Thanks — so NaNiP (P4/nmm) has an ML-estimated resistivity of 80 μΩ cm, right?
# ML-estimated resistivity of Mo0.94Re0.06: 3.83 μΩ·cm